Estimated by a model fitted to DFT

tetragonal Ga₂AsP(100) [zincblende (110)] on cubic PbS(100) was studied in ML-r2SCAN+rVV10, where its W_sep equals 0.5 J m-2.
Within ML-r2SCAN+rVV10, the V(110)/LiNbO₃(112̄0) interface (remark: this method failed a lab check: a work of adhesion's change between two substrates) is found to have a W_sep of 2.99 J m-2.
Within ML-r2SCAN+rVV10, Fm-3m KBr(110) on P21/m Bi2In4S9(001) is found to have a W_sep of 0.37 J m-2.
cubic Bi₂Ru₂O₇(111) on orthorhombic BaPbO₃(110) was studied in ML-r2SCAN+rVV10 (remark: this method failed a lab check: work of separation), where its W_sep equals 1.72 J m-2.
Within ML-r2SCAN+rVV10, tetragonal RuO₂(100) on cubic HoHg(110) is found to have a W_sep of 3.98 J m-2.
F-43m BeSe(110) on Pna21 LiB3O5(100) was studied in ML-r2SCAN+rVV10, where its W_sep equals 1 J m-2.
Within ML-r2SCAN+rVV10, hexagonal ThNi₂(0001) on cubic LaCd(111) is found to have a W_sep of 3.21 J m-2.
Within ML-r2SCAN+rVV10, P-3m1 CaZn2As2(0001) on F-43m BeSe(110) is found to have a W_sep of 0.42 J m-2.
Pnma Cr3C(010) on Pm-3m SrHg(110) was studied in ML-r2SCAN+rVV10, where its W_sep equals 2.6 J m-2.
Cmcm HfSi2(010) on Fm-3m Pb(100) was studied in ML-r2SCAN+rVV10, where its W_sep equals 2.06 J m-2.
Within ML-r2SCAN+rVV10, hexagonal Tc(0001) on orthorhombic Ir₂Si(010) is found to have a W_sep of 4.84 J m-2.
orthorhombic Ag₂BaSnS₄(001) on cubic MgTe₂(110) was studied in ML-r2SCAN+rVV10, where its W_sep equals 0.52 J m-2.
tetragonal Tb₂O₂Te(103) on orthorhombic Li₂PdO₂(011) was studied in ML-r2SCAN+rVV10, where its W_sep equals 0.97 J m-2.
hexagonal TiB₂(101̄2) on tetragonal Bi₂OS₂(001) was studied in ML-r2SCAN+rVV10 (remark: this method failed a lab check: work of separation), where its W_sep equals 2.5 J m-2.
Within ML-r2SCAN+rVV10, cubic PmPo(100) on rhombohedral ScBO₃(101̄4) (remark: this method failed a lab check: work of separation) is found to have a W_sep of 0.75 J m-2.
Within ML-r2SCAN+rVV10, cubic Ag(100) on orthorhombic ZrSi₂(001) is found to have a W_sep of 2.08 J m-2.
Within ML-r2SCAN+rVV10, tetragonal NbRu(110) on cubic CaSe(100) (remark: this method failed a lab check: work of separation) is found to have a W_sep of 1.55 J m-2.
Within ML-r2SCAN+rVV10, the Sn(100)/Re-terminated ReB₂(0001) interface (remark: this method has passed no lab check, and failed one on pairs that react) is found to have a W_sep of 3.11 J m-2.
Within ML-r2SCAN+rVV10, monoclinic Pt₆Si₅(001) on tetragonal CsAgO(101) (remark: this method failed a lab check: work of separation) is found to have a W_sep of 0.64 J m-2.
Within ML-r2SCAN+rVV10, Fd-3m La2Sn2O7(100) on I41/a SrWO4(001) is found to have a W_sep of 1.2 J m-2.
hexagonal Sc₅Ge₃(101̄0) on tetragonal Ta₂Si(101) was studied in ML-r2SCAN+rVV10, where its W_sep equals 3.76 J m-2.
cubic LuS(100) on hexagonal Nb₅N₆(101̄0) was studied in ML-r2SCAN+rVV10, where its W_sep equals 3.48 J m-2.
Fm-3m Rb2Te(110) on Fm-3m Cs2GeF6(110) was studied in ML-r2SCAN+rVV10, where its W_sep equals 0.5 J m-2.
orthorhombic FeAl₆(111) on orthorhombic Si₂CN₄(100) was studied in ML-r2SCAN+rVV10 (remark: this method failed a lab check: work of separation), where its W_sep equals 1.52 J m-2.